Learned estimates of DFT results for known or invented materials (not first-principles results)

Within ML-r2SCAN+rVV10 with HSE06 band edges, SrMg₂Sb₂(0001)/palladium tetrafluoride (110) is found to have a valence band discontinuity ΔEv (positive if higher in SrMg₂Sb₂) of 1.90 eV.
the GaAs₀.₅₆₂₅Sb₀.₄₃₇₅/InAs₀.₆₂₅P₀.₃₇₅ heterojunction (substrate: InP(001)) was studied in ML-HSE06+SOC (remark: this method failed a lab check), where its conduction band discontinuity ΔEc (positive if higher in InAs₀.₆₂₅P₀.₃₇₅) equals -0.40 eV.
CsCaUBr6 (P-31c) was studied in ML-r2SCAN+U (remark: without LO-TO splitting), where its highest Γ-point phonon frequency equals 214 cm^-1.
Within ML-r²SCAN, YCu₂S₃ (yttrium copper sulfide) (C2/m, #12) is found to have a Drude plasma frequency of 1.95 eV.
Within ML-r²SCAN, a (11-24) slab of Re₅N₆ (rhenium nitride) (P6₃/mcm, #193) is found to have a specific surface energy of 2.46 J/m2.
Within ML-r²SCAN, Y3PdAu (P21/c) is found to have an estimated energy band gap of 0.00 eV.
Within ML-r2SCAN+U, NiMnTeO₆ (P4₂nm, #102) is found to have a shear modulus of 105 GPa.
Within ML-r²SCAN, YTi2Nb3Fe6N3 (P4/mmm) is found to have a formation energy from the elements of -0.64 eV per atom.
YZr₂B₆ (yttrium zirconium boride) (P6/mmm, #191) was studied in ML-r²SCAN, where its room-temperature resistivity equals 8.9 micro-ohm cm.
Within ML-r2SCAN+U, LuFe₂CrO₆ (lutetium iron chromium oxide) (P-1, #2) is found to have a hole effective mass mh* of 6.1 m0.
bismuth metasilicate (100)/aluminum arsenide (100) was studied in ML-r2SCAN+rVV10 with HSE06 band edges, where its valence band discontinuity ΔEv (positive if higher in Bi₂SiO₅) equals -2.13 eV.
Within ML-r2SCAN+rVV10, the CaGa₂As₂(10-14)/scandium monosulfide (100) interface (remark: this method failed a lab check) is found to have a work of separation of 0.88 J/m2.
Within ML-r2SCAN+rVV10 with HSE06 band edges, interstitial hydrogen (Hᵢ) in In₃GaAs₄ (indium gallium arsenide) (P-43m, #215) (remark: further charges may be stable) is found to have a (+/0) donor level above the valence band of 0.56 eV.
Within ML-RPBE, a (10-2) slab of Ca₃ZnSi₂ (calcium zinc silicide) (P2₁/c, #14) is found to have a RPBE adsorption energy of S of -2.24 eV.
Within ML-r2SCAN+rVV10, C₁₅H₁₇RbS₂ (P2₁, #4) is found to have a formation energy from the elements of -0.08 eV per atom.
CaLaMn₅Te₉ (calcium lanthanum manganese telluride) (R-3, #148) was studied in ML-HSE06, where its estimated energy band gap equals 0.00 eV.
amorphous Si59P41 oxide was studied in ML-r2SCAN+rVV10 (remark: a learned potential made the glass), where its Young's modulus of elasticity equals 59 GPa.
Within ML-r2SCAN+U and HSE06, Gd2ScMn2CrSb2O13 (Imma) is found to have a low-frequency dielectric constant of 18.3.
the copper(II) sulfide (0001)/Gd₃BiO₃(100) contact was studied in ML-r2SCAN+rVV10 with HSE06 band edges (remark: this method failed a lab check; 4f levels left out), where its Schottky barrier to the conduction band equals 0.97 eV.
Within ML-r2SCAN with HSE06 band edges, diamond(001) with a zirconium trialuminide overlayer (remark: this method failed a lab check) is found to have a Schottky barrier to the conduction band of 4.14 eV.
The S–Zr antisite pair in ZrS (zirconium sulfide) (P-6m2, #187) (charge: 0) was studied in ML-r²SCAN, where its ΔE for site exchange of a nearby atom pair equals 8.89 eV.
CaCrO₄ (calcium chromium oxide) (I4₁/a, #88) was studied in ML-HSE06, on the structure from r2SCAN+U, where its clamped-ion dielectric permittivity ε(∞) equals 3.82.
Au₂RuO₅ (gold ruthenium oxide) (Cmmm, #65) was studied in ML-HSE06, where its estimated energy band gap equals 0.42 eV.
La7Hf2Se12S (P63mc) was studied in ML-r2SCAN+D4, where its estimated energy band gap equals 0.00 eV.